{"compound": "BaNi2As2", "space_group": "I4/mmm, #139", "system": "neutral missing arsenic atom (VAs), at the As-rich extreme", "method": "ML-r2SCAN", "defect formation energy [eV]": 2.36}